Estimates, from a fitted model

# ML-estimated band gap E_g [electronvolts]; ML-estimated atomic volume [Å³/atom]; ML-estimated θ_D [kelvins]; ML-estimated dielectric constant; ML-estimated bulk modulus [gigapascals]
Cs6AlP3 | 1.09, 37.7, 129, 13.0, 18
Ca2CdH2Cl4 | 5.07, 20.7, 252, 9.0, 28
hexagonal KSrCO3F0.97I0.03 (P-6m2) | 6.33, 16.17, 347, 11.4, 49
Na2InGaSe4 | 2.62, 25.4, 198, 11.8, 30
Na0.01Ni0.99O | 3.85, 9.10, 598, 12.2, 190
YbBiP2O8 (I41/amd) | 3.51, 12.75, 403, 13.2, 100
monoclinic Pr3Si2Se8I (C2/c) | 2.15, 26.6, 210, 14.6, 45
Sr2InSe4 | 2.14, 28.7, 198, 12.3, 38
In0.79Ga0.21As | 0.53, 26.7, 256, 14.8, 61
BAs0.1P0.9 | 2.10, 11.95, 908, 9.4, 170
Ag2CdGeSe4 | 1.42, 25.8, 179, 10.5, 49
GdZn2B5O11 | 6.24, 9.39, 634, 8.8, 170
Li0.58Zn0.42Sn1.5Ga0.5N3 | 1.93, 12.96, 471, 11.7, 130
YbCu0.9Sn0.1O3 | 1.38, 11.19, 430, 30.4, 170
ZrS1.95Te0.05 | 1.62, 22.9, 274, 32.0, 38
BiI0.66O0.34 | 0.58, 31.2, 118, 39.3, 32